Pm-3m CsAu(110) on P-4m2 AlInP2(100) [zincblende (110)]; ML-r2SCAN+rVV10 with HSE06 band edges; VBO (CsAu − AlInP2) 0.03 eV